Surrogate-model predictions

compound  functional  work of separation W_sep [J/m²]
I-42m Cu2WS4(001) grown on Aem2 Bi2TeO5(100)  estimated r2SCAN+rVV10  0.27